Estimates, from a fitted model

ML-estimated room-temperature thermal conductivity [W m⁻¹ K⁻¹]
CdSi 24.3
Gd1.99Ni0.01O3 4.67
Pr3Sc5O12 3.81
Mg2Ge0.88Si0.12 4.12
SnPbSe2 0.95
K3Fe4Ni3As2O15 3.23
Cd8Sn3Ge 22.6
ZnAl1.98Ni0.02O4 10.8
Sr0.5916Ca2.3664Mn0.003Al1.94Fe0.099Si3O12 5.8
NdCuGeO (space group P4/nmm, #129) 9.2
Ba0.1Gd2.9Fe5O12 4.14
SrPPbS3F 0.75
Rb2Mg3Te4 1.02
Pt0.6Ni11.4As7Tb2 (space group P-6, #174) 3.44
Al0.22In0.78N (space group P63mc, #186) 24.6
NaTl2I3 0.283